Machine-learning estimates, not calculations

{"compound": "4H-SiC", "space_group": "P63mc", "system": "Ag on C's site next to Cl on C's site", "method": "ML-estimated HSE06", "remark": "shallow levels aren't counted", "distance of the +1/0 level below the conduction band [eV]": 1.52}